- AgCd2AlTe4 (I-42m): ML-HSE06 with spin-orbit coupling predicted VBM–CBM gap 1.61 eV
- InAc(BO3)2 (R-3, No. 148): ML-PBE0 predicted VBM–CBM gap 6.38 eV
- K3NaCdCl6 (R-3c, No. 167): ML-hybrid DFT (HSE06) predicted VBM–CBM gap 5.54 eV
- NaGdGe38Se8S32 (P1): an ML model of an optimally tuned hybrid with spin-orbit coupling predicted VBM–CBM gap 1.74 eV
- NaTlTe (P4/nmm, No. 129): ML-HSE06+D3 predicted VBM–CBM gap 1.33 eV
- ordered K0.875Na0.125NbO2F2 (Pm, No. 6): ML-hybrid DFT (HSE06) predicted VBM–CBM gap 3.96 eV
- ZrNb2Ag6Se6O4 (P-1, No. 2): ML-hybrid DFT (HSE06) predicted VBM–CBM gap 1.52 eV
- SrHClF2 (P2_1/m, No. 11): ML-hybrid DFT (HSE06) predicted VBM–CBM gap 7.14 eV
- BSiS2 (I4/mcm, No. 140): ML-hybrid DFT (HSE06) predicted VBM–CBM gap 0.16 eV
- K2NaLaCe2Se6 (C2/m, No. 12): ML-hybrid DFT (HSE06) predicted VBM–CBM gap 2.94 eV
- Ba3Al2Ge4 (P31m, No. 157): ML-hybrid DFT (HSE06) predicted VBM–CBM gap 0.00 eV
- LiInMg7Hf3O16 (P1): ML-hybrid DFT (HSE06) predicted VBM–CBM gap 4.39 eV
- CaInN (Pnma, No. 62): ML-hybrid DFT (HSE06) predicted VBM–CBM gap 0.00 eV
- Ac9Gd3Mo2O24 (C2/m, No. 12): an ML model of an optimally tuned hybrid with spin-orbit coupling predicted VBM–CBM gap 3.62 eV
- Mg4Cu3O8 (I4/mmm, No. 139): ML-hybrid DFT (HSE06) predicted VBM–CBM gap 0.97 eV
- AcSeCl (P2_1/m, No. 11): ML-hybrid DFT (HSE06) predicted VBM–CBM gap 3.34 eV